Estimated by a model fitted to DFT

La(001) on ZrO2(100) (polar orthorhombic hafnia structure); surrogate r²SCAN+rVV10 (remark: this method failed a lab check: a work of adhesion's change between two substrates); work of separation 1.8 J/m2
lead fluoride (110) covered by YPd3(100); surrogate r²SCAN+rVV10 (remark: this method failed a lab check: work of separation); work of separation 1.6 J/m2
C2/m CoGe(001) on Pm-3m KMgF3(100); surrogate r²SCAN+rVV10 (remark: this method failed a lab check: work of separation); work of separation 0.9 J/m2
gallium(100) covered by molybdenum disilicide (110); surrogate r²SCAN+rVV10; work of separation 2.2 J/m2
copper diselenide (010) covered by tetrapalladium sulfide (100); surrogate r²SCAN+rVV10; work of separation 1.9 J/m2
tin(100)/antifluorite-type lithium oxide (110) interface; surrogate r²SCAN+rVV10 (remark: this method failed a lab check: a work of adhesion's change between two substrates); work of separation 0.7 J/m2
zirconium monogermanide (001) covered by hexagonal niobium nitride (10-10); surrogate r²SCAN+rVV10; work of separation 1.8 J/m2
P4/mmm MnPt(101) on Fd-3m Si(100); surrogate r²SCAN+rVV10 (remark: this method failed a lab check: work of separation); work of separation 2.8 J/m2
lithium(110)/scheelite-type barium tungstate (101) interface; surrogate r²SCAN+rVV10 (remark: this method failed a lab check: a work of adhesion's change between two substrates); work of separation 0.7 J/m2
tetragonal molybdenum dioxide (100) covered by tantalum(100); surrogate r²SCAN+rVV10; work of separation 3.2 J/m2
lithium selenide (111) covered by chromium(111); surrogate r²SCAN+rVV10 (remark: this method failed a lab check: work of separation); work of separation 1.5 J/m2
strontium molybdate (001) covered by barium iodide (100); surrogate r²SCAN+rVV10; work of separation 0.5 J/m2